Formula & Theory & Remark & Result \\
\hline
Al$_{0.5625}$Ga$_{0.4375}$As$_{0.75}$P$_{0.25}$/Al$_{0.6875}$Ga$_{0.3125}$As$_{0.5625}$P$_{0.4375}$ heterostructure (substrate: Ge(110)) & ML-HSE06+SOC & this method failed a lab check & conduction band discontinuity ΔE$_c$ (positive if higher in the second layer) -0.10 eV \\
a-S-Ge-Ga (26 at.% Ge and 20 at.% Ga, balance S) & ML-DFT-HSE06 & a learned potential made the glass & predicted band gap (tail states excluded) 2.43 eV \\